Machine-learning estimates, not calculations

compound, functional, remark, work of separation [J/m2]
tetragonal V3S(110) with an orthorhombic Ta5B6(010) overlayer, ML-estimated r2SCAN+rVV10, -, 4.8
tetragonal silver indium sulfide (101) with an orthorhombic barium indate (100) overlayer, ML-estimated r2SCAN+rVV10, -, 2
orthorhombic strontium metatantalate (100) with an orthorhombic lanthanum ferrite (100) overlayer, ML-estimated r2SCAN+rVV10, -, 2.6
monoclinic zinc tungstate (010) with a hexagonal zirconium diboride (10-11) overlayer, ML-estimated r2SCAN+rVV10, this method failed a lab check: work of separation, 1.4
orthorhombic Cu3Al(001) with an orthorhombic nickel monoboride (111) overlayer, ML-estimated r2SCAN+rVV10, -, 2.8
orthorhombic scandium monogermanide (111) with a cubic dysprosium dihydride (111) overlayer, ML-estimated r2SCAN+rVV10, -, 1.5
interface between lanthanum(001) and disilicon dinitride oxide (110) (sinoite type), ML-estimated r2SCAN+rVV10, this method failed its lab check, 2.5
I4/mmm TiAl3(112) on P63/mmc C(0001), ML-estimated r2SCAN+rVV10, -, 0.3
cubic boron nitride (110) with a hexagonal CaAgAs(10-10) overlayer, ML-estimated r2SCAN+rVV10, -, 1
cubic YPd3(111) with a monoclinic Ni3Sn4(100) overlayer, ML-estimated r2SCAN+rVV10, -, 2.7
trigonal silicon ditelluride (10-10) with a tetragonal tantalum arsenide (001) overlayer, ML-estimated r2SCAN+rVV10, -, 3.2
rhombohedral bismuth telluride (0001) with an orthorhombic germanium selenide (100) overlayer, ML-estimated r2SCAN+rVV10, -, 0.3